These calculated values have been blurred a little, so none is exact.

What does approximate r2SCAN give for the metastable acceptor ionization energy (0/-) of the Si-Si pair (SiHf–SiHf) in polar orthorhombic hafnium dioxide (#29)? 4.50 eV.
Using approximate HSE06, we find that the valence band offset E_v(AlAs) − E_v(GaAs) for the interface of AlAs on GaAs(001) is about -0.4 eV.
The E_F − E_v at the interface that approximate r2SCAN+rVV10 with HSE06 band edges assigns to Cmcm ZrGe2(021) on C2/c ZnSiO3(010) (remark: this method failed a lab check: a barrier's change between two metals on one substrate) is about 4.13 eV.
This section concerns Na on Mg's site next to a vacancy of O in MgO (Fm-3m), whose (0/-) thermodynamic transition level below the conduction band edge in approximate HSE06 is 1.63 eV.
If approximate HSE06 is used for substitutional In on Ge or Si sites at the Si0.5Ge0.5/Ge(001) interface (1.55×10¹⁴ atoms/cm²) (remark: the alloy is an ordered stand-in), the resulting energy to transfer the dopant from the Si0.5Ge0.5 interior to the interface is -0.23 eV.
With approximate r2SCAN, the solute-vacancy binding energy (positive = attractive) for vacancy-assisted diffusion of substitutional Au on Al sites in Al (aluminium) (#225, fcc) is 0.21 eV.
With the approximate r2SCAN+rVV10 with HSE06 band edges functional, the valence band offset E_v(MgO) − E_v(Li3NbO4) for Fm-3m MgO(100) on I-43m Li3NbO4(100) works out to about 0.9 eV.
[approximate HSE06] The valence band offset E_v(AlN) − E_v(GaN) for the interface of AlN on GaN(0001) is about -0.3 eV.
Estimated formation energy of a vacancy for vacancy-assisted diffusion of substitutional Si on Ag sites in Ag (elemental silver) (#225, fcc) (approximate r2SCAN): about 0.80 eV.
Density functional theory with approximate HSE06 puts the energy to transfer the dopant from the Al0.5Ga0.5As interior to the interface for an interstitial copper atom at the interface of Al0.5Ga0.5As grown on (001)-oriented GaAs (1.56×10¹⁴ atoms/cm²) at 0.0 eV.
Entry for Mg migration by the interstitial mechanism in InGaAs2 (P-4m2, ordered zinc-blende, charge +2): approximate r2SCAN migration energy in the (0 0 1) plane = 0.72 eV.
Here the solute segregation energy ΔE_seg referenced to a bulk-like site in Si for Sb substituting for Ge or Si at the Si0.5Ge0.5/Si(001) heterointerface (1.69×10¹⁴ atoms/cm²) (remark: the alloy is an ordered stand-in) is given by approximate r2SCAN as 0.03 eV.
Approximate HSE06 predicts the binding energy (positive if bound) for neutral pair from neutral constituents for Mg on C's site next to interstitial C in C (Fd-3m) (remark: Mg_C–C_i(0) has rearranged away from the named sites) to be 4.92 eV.
The approximate r2SCAN+rVV10 with HSE06 band edges E_c − E_F at the interface for the cubic LaNi2(110)/monoclinic arsenic triselenide (010) contact (remark: this method failed a lab check: a barrier's change between two metals on one substrate) is about 0.57 eV.
The metastable (2+/+) thermodynamic transition level below the conduction band edge obtained with approximate HSE06 for the Nb-N pair (NbHf–NO) in monoclinic hafnium dioxide (#14) is about 4.30 eV.
Property: conduction band offset E_c(Ge) − E_c(Si); system: the interface of Ge on Si(001); approximate r2SCAN value: about 0.4 eV.
In the case of Al on Si's site next to Ti on Hf's site in HfSiO4 (I41/amd), the binding energy (positive if bound) for (Al(Si)–Ti(Hf))⁰ formed from Al(Si)⁰ + Ti(Hf)⁰ from approximate HSE06 is about 0.10 eV.
